ML-DFT-r2SCAN predicts that the (100) surface plane of CsZr$_{3}$Bi$_{5}$Pt$_{20}$ (space group #5) has a workfunction of 2.70 eV.